These calculated values have been blurred a little, so none is exact.

The entry for a vertical bismuth tellurochloride/platinum dioxide heterostructure of monolayers (remark: this method failed a lab check: barrier for holes) records the approximate r2SCAN+rVV10 with HSE06 band edges valence band step from BiTeCl to PtO2 as -1.25 eV.
At the approximate HSE06+SOC level, the conduction band step from In0.3125Ga0.6875Sb to AlSb for In0.3125Ga0.6875Sb/AlSb on GaSb(001) is 0.4 eV.
Evaluating the conduction band step from ZrSe2 to GaS for GaS on ZrSe2 with approximate r2SCAN+rVV10 with HSE06 band edges gives 1.20 eV.
For the MgSe2 (100)/bismuth oxybromide (001) heterointerface, the conduction band step from BiOBr to MgSe2 expected from approximate r2SCAN+rVV10 with HSE06 band edges is about 1.91 eV.
We consider Na_i migration in zinc-blende InP (1+ charge state), for which the approximate r2SCAN 3D migration barrier is about 0.8 eV.
We consider Si_i migration in zinc-blende BN (neutral charge state) (remark: At the highest saddle the closed shell isn't the lowest electronic state), for which the approximate r2SCAN 3D migration barrier is 6.4 eV.
The approximate HSE06 number for the energy change on moving the impurity from bulk germanium to the interface of C incorporated on Ge or Si sites at the boundary between the Ge layer and the underlying Si(110) (1.59×10¹⁴ per cm²) is -0.23 eV.
Question: For Si in place of Al or In at the interface of In0.5Al0.5As on InP(001) (1.43×10¹⁴ per cm²), what is the energy on the In site in the first atomic layer of InP relative to the main interface site in approximate r2SCAN? Answer: about 0.10 eV.
